# Properties predicted by machine learning for known or invented materials (not first-principles results)

crystal; symmetry; theory; maximum energy harvesting figure of merit [GPa]
Ba2MnGeO4; Ama2, #40; ML-r2SCAN+U and HSE06; 3.42
Nd2Ag2Se3S; Cm, #8; ML-r2SCAN; 0.82
BiNbO4; Pnc2, #30; ML-r2SCAN; 28.43
Y3Ce5O12; I-43m; ML-r2SCAN; 0.27
AgMnInTe3; Cm, #8; ML-r2SCAN+rVV10 and PBEsol+U; 0.12
MnInAlS4; I-4, #82; ML-r2SCAN+rVV10 and HSE06; 1.18
Al4GeSb2Se; I-42m, #121; ML-r2SCAN+rVV10 and r2SCAN; 0.24
CdTiN2; Pna21, #33; ML-r2SCAN; 7.55
AlScMoO6; P42nm, #102; ML-r2SCAN+U and HSE06; 2.99
AlAgMgF6; P42nm; ML-r2SCAN; 0.20
Ga2GeS; I-42d, #122; ML-r2SCAN+rVV10 and r2SCAN; 1.65
Sr2BeSnS5; Cmc21, #36; ML-r2SCAN; 0.82
CaCo2As2O7; R32, #155; ML-r2SCAN; 0.62
Ra3La4O9; R3, #146; ML-r2SCAN; 0.83
ErAlO4; I4122, #98; ML-r2SCAN+U and HSE06; 0.43
PdMo3Se8; P-6m2, #187; ML-r2SCAN+rVV10 and r2SCAN; 0.23